Surrogate-model predictions (not simulated directly).

Li2ScSbO6 in P2/c, No. 13
functional: ML-r²SCAN
G: 54 GPa

CaAg2SeS in Pna2_1, No. 33
functional: ML-r²SCAN
G: 18.0 GPa

Rh10GeAs4 in R-3m, No. 166
functional: ML-PBEsol
G: 72 GPa

TiNb4Al4V4In3 in P-1, No. 2
functional: ML-r²SCAN
G: 65 GPa

IrAu5Zn6 in C2/m, No. 12
functional: ML-r²SCAN
G: 32.0 GPa

La2Th2O7 in R-3m, No. 166
functional: ML-r²SCAN
G: 67 GPa

MgB4O7 in Pmn2_1, No. 31
functional: ML-r²SCAN
G: 131 GPa

BaPr2Y3ZnMo3S14 in P2_1, No. 4
functional: ML-r²SCAN
G: 37.4 GPa